We used a machine-learned model to estimate what the named method would give for every value below; these are not calculations or measurements. Some random noise has been added.

Method: ML-HSE06; property: neutral-pair binding energy (positive when the pair is more stable than its separate neutral parts); structure: Br substituting for S adjacent to one Li atom adsorbed on the sheet in monolayer WS2; value: 0.9 eV.
Going by ML-HSE06, the defect-pair binding energy (all species neutral, positive for attraction) for Bi substituting for In with substitutional Ta on the In site as its nearest neighbour in zinc-blende InP should be 1.19 eV.
ML-HSE06 puts the complex binding energy (sum of the two neutral formation energies minus that of the neutral pair) for an interstitial F atom and Fe at an interstitial site side by side in 3C-SiC at 2.3 eV.
The short answer is that the ML-r2SCAN interface segregation energy (referenced to the dopant inside the semiconductor, negative if the best interface site attracts it) for the Pd interstitial at the boundary between Si(001) and a film of VGe2 (remark: an idealized interface) is -1.5 eV.
The binding energy (energy released when two neutral defects form a neutral pair) that ML-HSE06 assigns to the vanadium interstitial as a nearest neighbour of interstitial Mn in GaN (P63mc) is about 2.1 eV.
The ML-HSE06 prediction for the pair binding strength (energy by which the neutral pair lies below its separate neutral constituents) of vanadium substituting for Ge paired with an interstitial vanadium atom at nearest-neighbour distance in germanium is 2.6 eV.
The binding energy (separated minus paired, all defects neutral) for silicon containing the Cu interstitial and Mn on a host lattice site as nearest neighbours, according to ML-HSE06, is 2.1 eV.
Question: For interstitial Hf at the SiGe(110) face beneath a layer of TaC (remark: an idealized interface), what is the segregation energy (dopant energy at the best interface site minus that inside the semiconductor) in ML-r2SCAN? Answer: -3.3 eV.
Density functional theory with ML-HSE06 puts the pairing energy (isolated neutral defects minus neutral pair, positive if bound) for the nearest-neighbour pair of an adsorbed Sc atom and Cl on the S sublattice in monolayer WS2 at about 3.12 eV.
For one B atom in place of a host Si atom placed at the amorphous Sc0.6La0.4O1.5-on-Si(001) interface (remark: an idealized interface; a learned potential made the glass), the solute segregation energy (energy with the dopant at its preferred interface site less that with it in the semiconductor) expected from ML-r2SCAN is about -0.02 eV.
With exchange and correlation described by ML-HSE06, the pair binding energy (neutral charge states, negative if unbound) for SiGe (F-43m) with B substituting for Si sitting right next to a single Mn interstitial is about 1.6 eV.
The ML-HSE06 functional places the defect-pair binding energy for a complex of the S interstitial and Bi on the Ga sublattice at nearest-neighbour separation in zinc-blende GaP (remark: all defects neutral) at 1.8 eV.
Note on an interstitial Cr atom and Zr at a site normally held by Ti side by side in anatase TiO2: association energy (energy released on pairing, with all species neutral) with ML-HSE06 is about 0.5 eV.
The entry for Bi(0001) deposited over 2.7 F atoms per square nanometre on rhombohedral oxyfluoride-type YOF(0001) (remark: this method failed a lab check: a work of adhesion's change between two substrates) records the ML-r2SCAN+rVV10 interfacial work of separation as 0.4 J/m2.
The interfacial dopant segregation energy obtained with ML-r2SCAN for an interstitial Ag atom at the SiGe(110) face beneath a layer of CoSi2 (remark: an idealized interface) is about -1.34 eV.
Entry for Cr on the Al sublattice in the first coordination shell of a single O atom replacing N in wurtzite AlN: ML-HSE06 binding energy (drop in energy from two distant neutral defects to one neutral pair) = 0.7 eV.
